Surrogate-model predictions

Q: What does ML-HSE06 give for N at an O site beside N at an O site in o-HfO2 (space group Pca21)?
A: The equilibrium binding energy at mid-gap is -0.22 eV.

Task: estimate the estimated HSE06 result for Na_Ga–V_Ga pair [-5] in GaN (space group P63mc) (wurtzite).
Answer: migration barrier 2.29 eV

Task: estimate the ML-HSE06 result for Ga on O's site next to Re on Zn's site in wurtzite ZnO (space group P63mc).
Answer: association energy for Ga_O(+1) + Re_Zn(+3) → Ga_O–Re_Zn(+4) -0.41 eV

Task: estimate the surrogate HSE06 result for Sc on Si's site next to Sr on C's site in 3C-SiC.
Answer: binding energy with pair and constituents neutral 2.18 eV

Task: estimate the estimated HSE06 result for the 1NN complex of Ba at a site normally held by Ga with an interstitial Ga atom in β-Ga2O3 (space group C2/m).
Answer: binding energy with the Fermi level at the conduction band's bottom 0.81 eV

Q: What does surrogate HSE06 give for a nearest-neighbor pair of Zr substituting for Si and Zn replacing a Si atom in alpha-quartz SiO2 (space group P3221) (remark: shallow levels aren't counted)?
A: The thermodynamic charge transition level (0/-1) from the valence band is 2.35 eV.

Task: estimate the estimated HSE06 result for a complex of Ni substituting for Si and an extra, interstitial C atom in diamond cubic Si (space group Fd-3m).
Answer: binding energy, neutral complex from neutral partners 1.65 eV

Q: What does ML-predicted HSE06 give for the H interstitial as a nearest neighbour of substitutional Sc on the Ce site in fluorite CeO2?
A: The binding energy associated with Sc_Ce(-1) + H_i(+1) → Sc_Ce–H_i(0) is 0.66 eV.

Q: What does surrogate HSE06 give for a single Sn atom replacing Si immediately neighbouring the Al-on-Si substitution in β-Si3N4?
A: The binding energy with the Fermi level at the valence band's top is 0 eV.

Task: estimate the ML-predicted HSE06 result for a complex of sulfur on the oxygen site and substitutional titanium on the aluminum sublattice in α-Al2O3 (space group R-3c).
Answer: binding energy, neutral complex from neutral partners 0.26 eV

Task: estimate the surrogate HSE06 result for the -2 state of the C_O–V_O complex in ZrO2 (space group P21/c) (monoclinic).
Answer: migration enthalpy 3.02 eV

Task: estimate the ML-estimated HSE06 result for substitutional Sb on the Ge site as a nearest neighbour of a single C atom replacing Ge in germanium.
Answer: binding energy (positive if they attract) (between neutral defects) 0.06 eV

Task: estimate the ML-HSE06 result for the Ge_C-Se_C complex in diamond (C).
Answer: binding energy with pair and constituents neutral -0.75 eV

Task: estimate the ML-predicted HSE06 result for Ca occupying one Ga site next to the Mg_Ga substitutional defect in zinc-blende GaAs.
Answer: binding energy at E_F = the valence band's top 0.06 eV

Task: estimate the ML-HSE06 result for the Fe_i defect and the Be_i defect on neighbouring sites in tetragonal GeO2 (remark: shallow levels aren't counted).
Answer: energy of the +5/+4 transition above the valence band top 0.24 eV

Q: What does surrogate HSE06 give for antimony replacing an aluminum atom next to an yttrium atom occupying an aluminum site in wurtzite AlN (remark: shallow levels aren't counted)?
A: The +2/0 thermodynamic level below the CBM is 2.07 eV.

Q: What does surrogate HSE06 give for the Mg_In-S_O complex in bixbyite In2O3?
A: The E_B (neutral) is 1.2 eV.

Task: estimate the ML-predicted HSE06 result for a vacancy on the Zr site beside substitutional I on the O sublattice in Hf0.5Zr0.5O2 in hafnia's polar orthorhombic form, with Hf and Zr in alternate (001) planes.
Answer: charge-conserving binding energy for I_O(+1) + v_Zr(0) → I_O–v_Zr(+1) 4.56 eV

Task: estimate the ML-HSE06 result for Al on Si's site next to Ta on Si's site in hafnon (HfSiO4).
Answer: defect-pair binding energy for Al_Si(-1) + Ta_Si(+1) → Al_Si–Ta_Si(0) 0.35 eV

Task: estimate the estimated HSE06 result for one F atom in an interstitial position next to substitutional Mn on the Ti site in anatase TiO2.
Answer: Fermi-level-dependent binding energy at the host's own trapped hole's level -0.3 eV

Task: estimate the estimated HSE06 result for substitutional La on the In site next to substitutional Al on the In site in CuAu-I ordered InGaAs2 (space group P-4m2) (an ordered alloy).
Answer: binding energy for E_F pinned at the valence band's top 0.04 eV

Q: What does ML-r2SCAN give for Y interstitial in the +3 charge state in Cu2O (space group Pn-3m) (cuprite)?
A: The migration barrier is 0.58 eV.